However they are worded, all statements below give machine-learned estimates of the named method's results, not calculations or measurements. Some random noise has been added.

Based on ML-predicted r2SCAN, the segregation energy (dopant energy at the best interface site minus that inside the semiconductor) for interstitial C at the interface that Si(001) forms with amorphous Ga0.9Al0.1O1.5 (remark: an idealized interface; a learned potential made the glass) is estimated at about -0.5 eV.
Checked the ML-predicted r2SCAN dopant segregation energy for the Ta_i defect at the junction of W and Si(111) (remark: an idealized interface) and got about -2.30 eV.
The ML-predicted HSE06 result for the neutral-pair binding energy of the Sn_Si substitutional defect adjacent to Be at a site normally held by Si in SiGe, ordered as zinc blende (the real alloy is random) is about 0.44 eV.
The entry for the V(110)/Zr-ended Zr2SnC(0001) (211 MAX structure) stack with Ti impurities at 1.1e15 cm⁻² between the layers (remark: this method has passed no lab check, and failed one on pairs that react) records the ML-predicted r2SCAN+rVV10 work of adhesion (energy per area to part the interface into relaxed surfaces, leaving the impurity where the energy is lower) as about 3.7 J/m².
The ML-predicted r2SCAN data give the relaxed film-substrate work of separation for Ta(110) on fluorite-type CaF2(111) with 11.0 atoms/nm² of B trapped beneath the film (remark: not checked against measurements) as about 0.37 J/m2.
Note on Au(111) on rutile-type RuO2(101) with B at a coverage of 0.85 ML where the two meet (remark: this method has passed no lab check, and failed one on pairs that react): separation energy per unit area (after relaxation, impurity kept on the side that minimizes the energy) with ML-predicted r2SCAN+rVV10 is about 1.9 J/m2.
For reference, the ML-predicted r2SCAN+rVV10 relaxed adhesion energy (work per area to split the interface, minimized over which surface keeps the impurity) for a film of TiN(001) on rhenium diboride-type ReB2(11-20) with 6.2 atoms/nm² of O at the interface (remark: this method has passed no lab check, and failed one on pairs that react) is 1.77 J/m².
Note on the W_i defect attached to the Se4V cluster in Si: attachment energy (one extra neutral interstitial joining a neutral cluster, positive if bound) with ML-predicted HSE06 is 0.4 eV.
ML-predicted HSE06 predicts the total association energy (energy released when the vacancy and all dopants come together, all species neutral) for a single GaC3V defect in silicon to be 2.99 eV.
ML-predicted HSE06 | an extra Hf atom between lattice sites adjacent to the Co_Si substitutional defect in Si (Fd-3m) | defect-pair binding energy (all species neutral, positive for attraction) | 2.1 eV
Next is a single Li adatom in the first coordination shell of an extra Zr atom on the monolayer in monolayer WSe2, where ML-predicted HSE06 puts the pair binding energy (neutral charge states, negative if unbound) at 1.60 eV.
System: C on the Si sublattice at the boundary between Si(110) and a film of Pd (fcc) (remark: an idealized interface); functional: ML-predicted r2SCAN; interface segregation energy: about -1.3 eV.
The ML-predicted r2SCAN+rVV10 value of the separation energy per unit area (after relaxation, impurity kept on the side that minimizes the energy) for an interface holding 4.5 atoms of Cl per square nanometre between Sc(0001) and Ta-ended CuAl2-type Ta2B(001) (remark: this method has passed no lab check, and failed one on pairs that react) is 1.6 J/m².
With ML-predicted HSE06, the binding energy for H substituting for O adjacent to one Br atom in place of a host O atom in SnO (P4/nmm) (remark: all defects neutral) is 0.61 eV.
For the W(110)-on-V2C(111) (ζ-Fe2N structure) interface carrying 4.5e14 N atoms per square centimetre (remark: not checked against measurements), we find the ML-predicted r2SCAN film-substrate work of separation (including relaxation, with the impurity remaining on the surface where it is more stable) to be about 3.3 J/m2.
Property: association energy (energy released on pairing, with all species neutral); system: Cl at a site normally held by C and N substituting for C in adjacent positions in the C (Fd-3m) lattice; ML-predicted HSE06 value: 5.7 eV.
